Approximate values: calculated results with some random noise added.

In this work, the vacancy formation energy for v(Cu)-mediated W(Cu) diffusion in copper at the approximate r2SCAN level is 1.03 eV.
Note on the vacancy-vacancy pair (v(O)–v(O)) in zinc monoxide (remark: v_O–v_O(+4) may not be converged): transition level below conduction band (+4/+2) with approximate HSE06 is about 1.8 eV.
Note that the approximate r2SCAN upper bound on the migration barrier (in all three dimensions) for interstitial Ca diffusion in aluminium nitride (doubly positive) is about 2.19 eV.
Q: What is the approximate HSE06 + spin-orbit coupling electron barrier from the first layer into the second for the junction between Hg₀.₃₇₅Zn₀.₆₂₅Te and MgSe₀.₄₃₇₅Te₀.₅₆₂₅, (001) orientation, at the in-plane lattice constant of MgS₀.₂₅Te₀.₇₅? A: 0.58 eV.
For the metastable transition level below conduction band (-1/-2) for the Ga-Ga pair (Ga(Mg)–Ga(Mg)) in magnesium monoxide, the approximate HSE06 value is 0.45 eV.
Approximate HSE06 predicts the metastable transition level below conduction band (+3/+2) for the H-N pair (Hᵢ–N(O)) in hexagonal lanthanum sesquioxide (P-3m1, trigonal) (remark: the host may rearrange around N_O–H_i(+2)) to be 4.61 eV.
Approximate r2SCAN predicts the metastable transition level above valence band (0/-1) for the N-H pair (Nᵢ–Hᵢ) in m-hafnium(IV) oxide (remark: H_i–N_i can rearrange into a lower defect) to be 2.4 eV.
Next is the vanadium aluminum carbide (0001)/strontium metatantalate (100) interface (remark: this method failed a lab check: a barrier's change between two metals on one substrate), where approximate r²SCAN+rVV10 with HSE06 band edges puts the electron barrier at about 0.52 eV.
In this work, the binding energy (positive if they attract) (between neutral defects) for the Zn-Al pair (Zn(Sn)–Al(Sn)) in cassiterite (tin(IV) oxide) (remark: the host may rearrange around Al_Sn–Zn_Sn(0)) at the approximate HSE06 level is about 1.6 eV.
